Estimates from a network trained on simulations for materials that may not exist.

Calculations on the ZnSe0.375S0.625/ZnS heterojunction, coherently strained to (110)-oriented Zn0.9375Cd0.0625S with ML-HSE06 + SOC (remark: this method failed a lab check) yield a valence band offset of ZnS0.625Se0.375 with respect to ZnS of 0.40 eV.
With ML-HSE06 + SOC, we obtain for In0.8125Al0.1875As/In0.1875Al0.25Ga0.5625As0.3125Sb0.6875 on In0.0625Ga0.9375Sb(001) (remark: this method failed a lab check) a valence band offset of In0.8125Al0.1875As with respect to In0.1875Al0.25Ga0.5625As0.3125Sb0.6875 of -0.40 eV.
With ML-HSE06 + SOC, we obtain for In0.125Al0.875N/Al0.875Ga0.125N on ZnO(0001) (remark: this method failed a lab check) a valence band offset of In0.125Al0.875N with respect to Al0.875Ga0.125N of -0.03 eV.
Calculations on the In0.5625Al0.3125Ga0.125P/In0.75Ga0.25As0.5P0.5 heterojunction, coherently strained to (001)-oriented GaAs with ML-HSE06 + SOC (remark: this method failed a lab check) yield a valence band offset of In0.5625Al0.3125Ga0.125P with respect to In0.75Ga0.25As0.5P0.5 of -0.58 eV.
With ML-HSE06 + SOC, we obtain for Al0.625Ga0.375As0.1875P0.8125/In0.375Al0.625As on InAs0.625P0.375(001) (remark: this method failed a lab check) a valence band offset of Al0.625Ga0.375As0.1875P0.8125 with respect to In0.375Al0.625As of 0.01 eV.
Calculations on the AlP/GaP0.125As0.875 heterojunction, coherently strained to (001)-oriented In0.1875Al0.8125P with ML-HSE06 + SOC (remark: this method failed a lab check) yield a valence band offset of AlP with respect to GaAs0.875P0.125 of -1.08 eV.
Calculations on the AlSb0.875As0.125/InP heterojunction, coherently strained to (001)-oriented In0.5625Ga0.4375As with ML-HSE06 + SOC (remark: this method failed a lab check) yield a valence band offset of AlAs0.125Sb0.875 with respect to InP of 0.80 eV.
With ML-HSE06 + SOC, we obtain for the InP0.5625As0.4375/In0.4375Ga0.5625As0.8125P0.125Sb0.0625 heterojunction, coherently strained to (001)-oriented GaAs (remark: this method failed a lab check) a valence band offset of InAs0.4375P0.5625 with respect to In0.4375Ga0.5625As0.8125P0.125Sb0.0625 of -0.20 eV.